These notes report only estimates from a machine-learned model of what the named methods would give, not calculations or measurements. Some random noise has been added.

For the Ag(111)/rutile-type IrO2(100) interface with 12.7 F atoms per square nanometre (remark: not checked against measurements), the interfacial work of separation expected from ML-estimated r2SCAN is 1.5 J/m².
The relaxed separation work that ML-estimated r2SCAN+rVV10 assigns to the Pd(111)/Zr-ended aluminium diboride-type ZrB2(0001) interface after the addition of S at an areal density of 3.3 nm^-2 (remark: this method has passed no lab check, and failed one on pairs that react) is 3.3 J/m2.
The value we adopt for the ML-estimated r2SCAN+rVV10 work of separation (relaxed separated slabs minus the joined interface, per unit area, with the impurity on its preferred side) of an overlayer of Sb(0001) on ZrO2-ended cubic perovskite-type BaZrO3(001) with Cl at an areal density of 5.3 nm^-2 at the buried interface (remark: this method failed a lab check: a work of adhesion's change between two substrates) is 0.7 J/m².
The ML-estimated r2SCAN+rVV10 result for the relaxed film-substrate work of separation of an overlayer of Au(001) on VB(111) (CrB structure) with Cl at a coverage of 1/2 ML at the buried interface (remark: this method has passed no lab check, and failed one on pairs that react) is about 0.6 J/m2.
The ML-estimated r2SCAN functional places the relaxed film-substrate work of separation for Rh(111) on Ta-ended TaN(0001) (tungsten carbide structure) with 7.7 H atoms per square nanometre between them (remark: not checked against measurements) at 3.9 J/m².
ML-estimated r2SCAN+rVV10 predicts the relaxed work of separation for monazite-type LaPO4(010) covered first with 9.3 atoms/nm² of B and then with W(110) (remark: this method failed a lab check: a work of adhesion's change between two substrates) to be 0.8 J/m2.
The ML-estimated r2SCAN value of the separation energy per unit area (after relaxation, impurity kept on the side that minimizes the energy) for the Bi(0001)/CoSi2(111) (fluorite structure) interface after the addition of Al impurities at 1.4e15 cm⁻² (remark: not checked against measurements) is about 0.7 J/m².
Applied to the Cu(111)/M′-fergusonite-type YTaO4(010) stack with 1.0e15 B atoms per square centimetre between the layers (remark: not checked against measurements), ML-estimated r2SCAN gives the relaxed work of separation (cost per unit area of detaching the film, with the impurity on the more favourable face) as about 0.7 J/m2.
Note on the Rh(001)/polar orthorhombic hafnia-type HfO2(100) stack with B at 0.92 monolayer coverage between the layers (remark: this method failed a lab check: a work of adhesion's change between two substrates): interfacial work of separation with ML-estimated r2SCAN+rVV10 is 2.09 J/m2.
Based on ML-estimated r2SCAN+rVV10, the interfacial work of separation for the Cu(111)/TeO2(101) (paratellurite structure) interface with S impurities at 1.2e15 cm⁻² (remark: this method failed a lab check: a work of adhesion's change between two substrates) is estimated at 0.3 J/m².
With ML-estimated r2SCAN+rVV10, the film-substrate work of separation (including relaxation, with the impurity remaining on the surface where it is more stable) for the interface between TiAl(101) and tetragonal zirconia-type HfO2(101) containing 4.5 S atoms per square nanometre (remark: this method failed a lab check: a work of adhesion's change between two substrates) is 1.1 J/m2.
We consider the RuAl(110)/YOF(0001) (rhombohedral oxyfluoride structure) junction incorporating Mg impurities at 8.1e14 cm⁻² (remark: this method failed a lab check: a work of adhesion's change between two substrates), for which the ML-estimated r2SCAN+rVV10 work of separation after relaxation is 1.0 J/m².
The relaxed separation work (lower of the values for leaving the impurity on the film or on the substrate) that ML-estimated r2SCAN assigns to an interface holding 4.8 atoms of C per square nanometre between Co(0001) and La2SiO5(100) (X1 oxyorthosilicate structure) (remark: not checked against measurements) is 1.1 J/m².
Our ML-estimated r2SCAN+rVV10 estimate of the work of separation after relaxation for rock salt-type HfC(001) covered first with 10.3 atoms/nm² of H and then with Y(0001) (remark: this method has passed no lab check, and failed one on pairs that react) is 2.8 J/m².
In this work, the relaxed film-substrate work of separation for Zn(0001) on Al-ended 211 MAX-type Ti2AlC(0001) with an amount of Cl equivalent to 0.44 ML between them (remark: this method has passed no lab check, and failed one on pairs that react) at the ML-estimated r2SCAN+rVV10 level is 0.3 J/m².
